* RbTmO2 (R-3m, No. 166): ML-r2SCAN me* in the ab plane 0.6 mₑ
* Ba3HfO5 (P4/ncc): ML-r2SCAN me* in the ab plane 0.7 mₑ
* H(S2)5 (P4/mcc, No. 124): ML-r2SCAN+rVV10 me* in the ab plane 1.6 mₑ
* Sr3SnI4F4 (P4mm, No. 99): ML-r2SCAN me* in the ab plane 0.4 mₑ